These calculated values have been blurred a little, so none is exact.

Note on Sb migration by the interstitial mechanism in C (Fd-3m, diamond-cubic, charge +1, unpaired electrons: 2) (remark: The final single points moved r2SCAN's barrier by +0.16 eV, so it depends on the k-points, or on which electronic state a run finds; If the spin changes on the way, to 0 unpaired electrons, the barrier in r2SCAN could be as low as 5.20 eV; If the spin changes on the way, to 0 unpaired electrons, the barrier in HSE06 could be as low as 5.27 eV): migration barrier in all three dimensions with approximate r2SCAN is about 5.82 eV.
When Ag<sub>i</sub> diffusion in tetragonal SrTiO<sub>3</sub> (1+ charge state) is treated with approximate r2SCAN, the migration barrier in all three dimensions is 1.61 eV.
When Hf<sub>i</sub> diffusion in rutile GeO<sub>2</sub> (4+ charge state) (remark: In r2SCAN a form with the displaced host atom further from the guest, or the host further rearranged, lies up to 0.7 eV below the lowest compact form) is treated with approximate HSE06, the energy barrier for migration along [0 0 1] is 2.06 eV.
The migration barrier in all three dimensions obtained with approximate HSE06 for Si<sub>i</sub> diffusion in CdTe (2+ charge state) is about 0.65 eV.
Within the approximate r2SCAN approximation, the migration barrier in all three dimensions for Zn<sub>i</sub> diffusion in GaSb (neutral charge state) (remark: At the lowest form or the saddle a carrier is only weakly bound, and spreads over much of the supercell) takes the value 1.41 eV.
For the migration barrier in all three dimensions for Sb migration by the interstitial mechanism in AlAs (F-43m, zinc-blende, charge -1) (remark: In r2SCAN a form with the displaced host atom further from the guest, or the host further rearranged, lies up to 0.6 eV below the lowest compact form), the approximate HSE06 value is about 0.68 eV.
For Sn migration by the vacancy mechanism in Al2O3 (R-3c, corundum, on Al's site, paired with a vacancy of Al, charge -2) (remark: 1 of the search's elastic bands or relaxations gave no result, which could hide a lower path), the barrier to migration along the (0 0 1) plane at the approximate HSE06 level of theory is 2.16 eV.
The predicted migration barrier in all three dimensions for Co migration by the interstitial mechanism in C (Fd-3m, diamond-cubic, charge 0, unpaired electrons: 1), using approximate HSE06, is 0.4 eV.
Next is vacancy-assisted diffusion of substitutional Mg on Be sites in wurtzite BeO (2- charge state), where approximate r2SCAN puts the barrier to migration along the (0 0 1) plane at about 1.7 eV.
For the migration barrier in all three dimensions of F migration by the interstitial mechanism in ZnTe (F-43m, zinc-blende, charge -1), approximate r2SCAN yields 0.5 eV.
Result for S<sub>i</sub> diffusion in MgO (neutral charge state), approximate r2SCAN level, migration barrier in all three dimensions: 0.9 eV.
The approximate HSE06 data give the migration barrier in all three dimensions for Li<sub>i</sub> diffusion in AlAs (1+ charge state) as about 1.17 eV.
The approximate r2SCAN prediction for the barrier to migration along the (0 0 1) plane of Cr<sub>i</sub> diffusion in hexagonal La<sub>2</sub>O<sub>3</sub> (3+ charge state, unpaired electrons: 3) (remark: The lowest form's or the saddle's largest moves, in the smaller cell and then in HSE06, add up to over 0.8 Å, so HSE06's value is less sure) is 1.2 eV.
